Estimates, from a fitted model

For each compound: ML-estimated bulk modulus B [GPa]; ML-estimated average volume per atom [Å³]; ML-estimated Debye θ [kelvins]; ML-estimated linear coefficient of thermal expansion [10⁻⁶ K⁻¹]
GaTa2 193 16.79 319 7.5
MgWS4 39.5 21.8 241 13.5
Tm2Ir2S7 107 18.52 282 9.0
SnPbTeO6 100 14.41 328 7.6
K4Si24 83 20.0 489 8.7
KMoPO6 43.1 14.28 359 18.0
Ge0.91Sn0.09 72 23.5 335 6.6
Ba0.1Sr0.9HF 48.6 16.40 353 19.5
Sr3NaAl3O8 94 13.67 472 10.8
Ba0.62Fe1.36Se3 28.2 25.2 185 16.0
hexagonal FeCO3Cl (P-62c, no. 190) 36.0 14.50 333 14.5
MnFe3S4 64 17.92 288 13.0
CrNbC2 288 9.91 744 8.1
La0.31Sr0.69MnO3 163 11.53 528 10.9
Zr6Ge2B 129 18.98 393 8.9
SnC2 170 12.42 547 4.4
EuNiGe (Pnma) 64 20.7 225 15.1
Ho4Cd4CuS11 70 22.8 251 8.9
NiPd0.9Pt2.1 232 13.99 286 11.5
Er2Rh12As7 177 15.37 293 11.3
cubic LiCl0.97F0.03 (Fm-3m, no. 225) 35.2 16.82 414 44.9
Ca2O 41.1 24.9 337 22.6
hexagonal Fe3As0.8Bi0.3 (P6322, no. 182) 114 13.51 294 13.5
Li8Ir2Se12O13 40.8 15.18 264 22.0
Sb10MoI2 41.7 30.1 183 16.3
MnV2C 204 10.89 581 9.2
Pb2CaCs2(CuO4)2 71 16.09 265 16.5
RuAsSb 129 18.80 406 8.7
MgCoFeO4 178 10.13 602 7.8
Al4GeC4 167 11.73 722 7.4
hexagonal Ti2AlC0.43N0.57 (P63/mmc, no. 194) 158 13.33 734 8.2
LaMn0.95Ga0.05O3 131 12.08 430 12.0